{"compound": "triclinic Cs₇RbTi₁₆GaFe₇O₄₈", "space_group": "No. 2", "method": "ML-r²SCAN+U", "predicted band gap [eV]": 2.82}
{"compound": "AuSbS", "space_group": "Pnma", "method": "ML-r²SCAN+rVV10", "predicted band gap [eV]": 0.00}
{"compound": "rhombohedral Ti₂V₃MoSe₉", "space_group": "No. 166", "method": "ML-r²SCAN+rVV10", "predicted band gap [eV]": 0.00}
{"compound": "Co3Si4Pt3", "space_group": "P-3m1", "method": "ML-DFT (r2SCAN)", "predicted band gap [eV]": 0.00}